Estimated by a model fitted to DFT

## P4mm PbTiO3(100) on R-3m RbHoSe2(11-20)
ML-r²SCAN+rVV10 results
separation work: 0.92 J m⁻²

## LaCuO2(01-12)/rhombohedral LaAlO3(01-12) junction
ML-r²SCAN+rVV10 results
separation work: 1.06 J m⁻²

## LaB6(111)/Ba3V2O8(0001) junction
ML-r²SCAN+rVV10 results
remark: this method failed a lab check: work of separation
separation work: 0.78 J m⁻²

## Cmc21 SrBi2Ta2O9(100) on I4/mmm Sr2ZnN2(001)
ML-r²SCAN+rVV10 results
separation work: 1.48 J m⁻²

## LaB6(111)/Pt(111) junction
ML-r²SCAN+rVV10 results
separation work: 3.42 J m⁻²

## Fd-3m HfMo2(110) on R-3m CdCN2(11-20)
ML-r²SCAN+rVV10 results
remark: this method failed a lab check: work of separation
separation work: 2.38 J m⁻²

## Im-3m Nb(100) on P63/mmc Hf(10-11)
ML-r²SCAN+rVV10 results
separation work: 4.08 J m⁻²

## IrGe(011)/Sc3InN(100) junction
ML-r²SCAN+rVV10 results
separation work: 3.08 J m⁻²

## Pm-3m NbO(100) on Pm-3m VTc(110)
ML-r²SCAN+rVV10 results
separation work: 4.71 J m⁻²

## CdZnTe2(001) [zincblende (100)]/BaSnO3(100) junction
ML-r²SCAN+rVV10 results
separation work: 1 J m⁻²

## PtSb(10-11)/VB(010) junction
ML-r²SCAN+rVV10 results
separation work: 3.9 J m⁻²

## ScRh3(100)/VH2(111) junction
ML-r²SCAN+rVV10 results
separation work: 3.7 J m⁻²

## Fm-3m Cu(100) on C2/m Lu2Si2O7(110)
ML-r²SCAN+rVV10 results
remark: this method failed a lab check: work of separation
separation work: 0.92 J m⁻²

## Fm-3m LaSe(100) on R32 Ni3Se2(01-12)
ML-r²SCAN+rVV10 results
separation work: 1.17 J m⁻²

## LaRu2(100)/NbSb2(20-1) junction
ML-r²SCAN+rVV10 results
separation work: 2.56 J m⁻²

## P-3m1 HfS2(0001) on I41/amd ZrSiO4(110)
ML-r²SCAN+rVV10 results
separation work: 0.21 J m⁻²

## Ti3SiC2(0001)/Co2Al9(101) junction
ML-r²SCAN+rVV10 results
separation work: 4.05 J m⁻²

## LaRh(010)/Ba2ZnN2(001) junction
ML-r²SCAN+rVV10 results
remark: this method failed a lab check: work of separation
separation work: 1.87 J m⁻²

## Pm-3m AuZn(111) on P63/mcm Zr5Si3(10-11)
ML-r²SCAN+rVV10 results
separation work: 3.22 J m⁻²

## BaAgSb(10-10)/Li2Se(110) junction
ML-r²SCAN+rVV10 results
separation work: 0.44 J m⁻²

## Fm-3m LaSe(100) on Fd-3m Pd13Te3(100)
ML-r²SCAN+rVV10 results
separation work: 2.42 J m⁻²

## K(110)/NbIr(110) junction
ML-r²SCAN+rVV10 results
separation work: 1.04 J m⁻²

## TmAu(110)/rhombohedral Al2O3(01-12) junction
ML-r²SCAN+rVV10 results
remark: this method failed a lab check: work of separation
separation work: 1.9 J m⁻²

## TbAs(100)/SrAg5(0001) junction
ML-r²SCAN+rVV10 results
separation work: 1.46 J m⁻²

## LiYF4(101) (scheelite type) covered by Pd(001)
ML-r²SCAN+rVV10 results
remark: this method failed a lab check: a work of adhesion's change between two substrates
ideal work of separation (W_sep): 0.53 J m⁻²

## V3S(110)/CuInSe2(110) junction
ML-r²SCAN+rVV10 results
remark: this method failed a lab check: work of separation
separation work: 1.49 J m⁻²

## ThTe(110)/CdF2(110) junction
ML-r²SCAN+rVV10 results
remark: this method failed a lab check: work of separation
separation work: 1.99 J m⁻²

## I4/mcm Mo2B(001) on Fm-3m CaSe(100)
ML-r²SCAN+rVV10 results
remark: this method failed a lab check: work of separation
separation work: 1.32 J m⁻²

## AuSn(10-10)/Li2O(111) junction
ML-r²SCAN+rVV10 results
remark: this method failed a lab check: work of separation
separation work: 0.52 J m⁻²

## HfB2(0001)/La10Si8O3(10-10) junction
ML-r²SCAN+rVV10 results
separation work: 2.98 J m⁻²

## P63/mmc YCuO2(11-20) on P-42m AgIn5Se8(001)
ML-r²SCAN+rVV10 results
separation work: 0.73 J m⁻²

## HoRh(111)/Li(100) junction
ML-r²SCAN+rVV10 results
separation work: 2.05 J m⁻²